ScGdRb₂O₄(21̄1̄2) (P3̄1m) | ML-BEEF-vdW, on RPBE's structures | H adsorption energy (BEEF-vdW): 0.37 eV
Sc2Ni2Cd (Cmmm), (010) surface | an ML model of the study of adsorption in HSE06 (starting from r2SCAN's structures) | adsorption energy E_ads of H at the HSE06 level: -0.88 eV
Fe₂MnGe₃(011) (P2₁2₁2₁) | ML-BEEF-vdW, on RPBE's structures | adsorption energy ΔE_ads of CO calculated with the BEEF-vdW functional: -1.37 eV
Nb2Ti2C3 (C2/m), (001) surface | an ML model of the study of adsorption in HSE06 (starting from r2SCAN's structures) | adsorption energy E_ads of H at the HSE06 level: -1.42 eV
Pb₂RhAs₃(010) (Cc) | ML-r²SCAN | r2SCAN-calculated hydrogen adsorption energy ΔE_H: -0.25 eV
CuAsTe(0001) (P6₃) | an ML model of the study of adsorption in HSE06 (starting from r2SCAN's structures) | adsorption energy E_ads of S at the HSE06 level: 0.58 eV
Sc₅Ge₃(101̄0) (P6₃/mcm) | ML-RPBE | adsorption energy of CO calculated with the RPBE functional: -2.45 eV
Mg₂Hf₂N₃(101) (C2/m) | ML-RPBE | adsorption energy of CO calculated with the RPBE functional: -1.92 eV
Pt₂Sc₂La(101) (I4/mmm) | ML-RPBE | oxygen adsorption energy calculated with the RPBE functional: -2.93 eV
CuCoLa₃(001) (P1̄) | an ML model of the study of adsorption in HSE06+D4 (starting from r2SCAN's structures) | ΔE_ads of F (HSE06-D4): -2.95 eV
SnNi₂Tm₆(011) (Immm) | ML-RPBE | adsorption energy of CO calculated with the RPBE functional: -2.29 eV
Al16V20In24Te5 (F-43m), (100) surface | ML-RPBE | nitrogen adsorption energy calculated with the RPBE functional: -0.77 eV
AlNb₄O₂(130) (Cmcm) | ML-r²SCAN | *H₂O adsorption energy ΔE from r2SCAN: -0.93 eV
CuAuY(130) (Cmcm) | an ML model of the study of adsorption in HSE06 (starting from r2SCAN's structures) | CH₃ adsorption energy (HSE06): 0.45 eV
Ir₃Ni₄(100) (I4/mmm) | ML-RPBE | nitrogen adsorption energy calculated with the RPBE functional: -0.44 eV
Ni₄Ga₂U₃(21̄0) (P1̄) | ML-r²SCAN | *CH₃ adsorption energy ΔE from r2SCAN: 0.05 eV
HfB₂(101̄2) (P6₃/mmc) | an ML model of the study of adsorption in HSE06+D4 (starting from r2SCAN's structures) | ΔE_ads of O (HSE06-D4): -2.71 eV
Na2Ta5Ir8 (P2/m), (001) surface | an ML model of the study of adsorption in HSE06 (starting from r2SCAN's structures) | adsorption energy E_ads of O at the HSE06 level: 0.74 eV
Ca₄Cu₄Ge₃PdAu₆(001) (P4) | an ML model of the study of adsorption in HSE06+D4 (starting from r2SCAN's structures) | HSE06-D4 adsorption energy of CO: -0.82 eV
Al₂TaB₂(110) (I4/mmm) | ML-r²SCAN | *NH₃ adsorption energy ΔE from r2SCAN: -1.13 eV
Ag₂CaSiTe₄(010) (I222) | ML-RPBE | adsorption energy of CO calculated with the RPBE functional: -0.23 eV
GaCoCrV(110) (F4̄3m) | ML-RPBE | adsorption energy of CO calculated with the RPBE functional: -1.94 eV
CuNi₅(010) (Cmmm) | ML-RPBE | adsorption energy of OH calculated with the RPBE functional: -0.07 eV
CoP₂O₆(100) (P2/c) | an ML model of the study of adsorption in HSE06 (starting from r2SCAN+rVV10's structures) | H₂O adsorption energy (HSE06): -0.87 eV
PdSrP(101̄2) (P6₃/mmc) | ML-RPBE | adsorption energy of CO calculated with the RPBE functional: -0.95 eV
Cu₇Co₄Sc₃(116) (I4/mmm) | ML-RPBE | adsorption energy of HCOO calculated with the RPBE functional: -2.73 eV
Ag₄LiGe₂(100) (P4₂/mnm) | an ML model of the study of adsorption in HSE06+D4 (starting from r2SCAN's structures) | ΔE_ads of H (HSE06-D4): -0.01 eV
InAs₂Se₆(101̄) (C2/m) | ML-r²SCAN | *CH₃ adsorption energy ΔE from r2SCAN: 0.59 eV
Mg₃N₂(0001) (R3̄m) | ML-RPBE | hydrogen adsorption energy calculated with the RPBE functional: 0.12 eV
AlHfRu₂(112) (I4/mmm) | ML-r²SCAN | *CO adsorption energy ΔE from r2SCAN: -2.66 eV
V3S (Pm-3n), (321) surface | ML-RPBE | hydrogen adsorption energy calculated with the RPBE functional: -0.88 eV
Ta₈Ti(001) (I4/mmm) | ML-RPBE | adsorption energy of OH calculated with the RPBE functional: -1.73 eV